{"formula": "NiMn", "sg": "Pmmn", "case": "(001) surface", "xc": "ML-RPBE", "adsorption energy of H by RPBE [eV]": -0.47}
{"formula": "In2 Ni1 Zr1", "sg": "No. 63", "case": "(110) slab", "xc": "ML-BEEF-vdW, on RPBE's structures", "adsorption energy of H by BEEF-vdW [eV]": -0.37}
{"formula": "Bi1 Sn1 Zr1", "sg": "No. 129", "case": "(103) slab", "xc": "an ML model of the study of adsorption in HSE06+D4 (starting from r2SCAN's structures)", "adsorption energy of OH by HSE06+D4 [eV]": -1.73}
{"formula": "Ga3 Ru8 Ti6", "sg": "No. 156", "case": "(0001) slab", "xc": "an ML model of the study of adsorption in HSE06+D4 (starting from r2SCAN's structures)", "adsorption energy of H by HSE06+D4 [eV]": -0.97}
{"formula": "Be1 Ru4 Si3", "sg": "No. 139", "case": "(100) slab", "xc": "ML-RPBE", "adsorption energy of CO by RPBE [eV]": -1.73}
{"formula": "B1 V3", "sg": "No. 63", "case": "(010) slab", "xc": "ML-r2SCAN meta-GGA", "adsorption energy of H by r2SCAN [eV]": -1.25}
{"formula": "MoGa2", "sg": "P63/mmc", "case": "(0001) surface", "xc": "ML-r2SCAN meta-GGA", "adsorption energy of H by r2SCAN [eV]": -0.41}
{"formula": "As1 Br1 O4 Te1", "sg": "No. 2", "case": "(010) slab", "xc": "an ML model of the study of adsorption in HSE06+D4 (starting from r2SCAN's structures)", "adsorption energy of OH by HSE06+D4 [eV]": 2.19}